Estimated by a model fitted to DFT

magnesium carbonate (10−14) (calcite structure) with a zirconium(0001) overlayer by surrogate r2SCAN+rVV10 (remark: this method failed a lab check: a work of adhesion's change between two substrates) -> interfacial work of separation 0.9 J/m2
Zr5Si3(0001)/aluminum arsenide (111)A stack by surrogate r2SCAN+rVV10 (remark: this method failed a lab check: work of separation) -> interfacial work of separation 2.6 J/m2
Fm-3m HoTe(100) on I-42d AgInS2(101) by surrogate r2SCAN+rVV10 (remark: this method failed a lab check: work of separation) -> interfacial work of separation 1.1 J/m2
YMg(100)/lead sulfide (100) stack by surrogate r2SCAN+rVV10 (remark: this method failed a lab check: work of separation) -> interfacial work of separation 2.7 J/m2
lanthanum monosulfide (100)/Sr3P4(010) stack by surrogate r2SCAN+rVV10 (remark: this method failed a lab check: work of separation) -> interfacial work of separation 0.7 J/m2
BaMoO3(111)/SiGe(110) stack by surrogate r2SCAN+rVV10 (remark: this method failed a lab check: work of separation) -> interfacial work of separation 2.8 J/m2
rhodium(111)/Y5Si3(0001) stack by surrogate r2SCAN+rVV10 -> interfacial work of separation 4.3 J/m2
iron(II,III) oxide (111)/Cu3Al(100) stack by surrogate r2SCAN+rVV10 -> interfacial work of separation 2.3 J/m2